| Formula | Symmetry | Theory | Surface energy per unit area [J m-2] |
|---|---|---|---|
| Ni2IrGa(0001) slab | P6_3/mmc | ML-DFT-PBEsol | 2.02 |
| cubic TbH3(331) slab | - | ML-DFT-r2SCAN | 0.89 |